ML-HSEsol gives Lu<sub>2</sub>ThO<sub>5</sub> (P-1) an estimated band gap of 5.51 eV. ML-DFT-HSE06 gives LiMgLuO3 (C222) an estimated band gap of 5.86 eV. ML-DFT-HSE06 gives CaMg<sub>2</sub>N<sub>2</sub> (P6<sub>3</sub>/mmc) an estimated band gap of 2.85 eV. ML-DFT-HSE06 predicts that Tl<sub>3</sub>FeAlS<sub>7</sub> (P6<sub>3</sub>) has an estimated band gap of 1.16 eV. ML-PBE0 predicts that Ba<sub>15</sub>CaO<sub>4</sub>F<sub>24</sub> (Cm) has an estimated band gap of 5.59 eV. ML-GW (G₀W₀@r2SCAN) predicts that Hg<sub>2</sub>S<sub>2</sub>O<sub>7</sub> (P4/mmm) has an estimated band gap of 4.86 eV. ML-GW (G₀W₀@r2SCAN) gives ZnIn<sub>2</sub>O<sub>4</sub> (Fd-3m) an estimated band gap of 3.36 eV. ML-DFT-HSE06 gives Na<sub>3</sub>AgNb<sub>4</sub>O<sub>12</sub> (Im-3) an estimated band gap of 2.73 eV.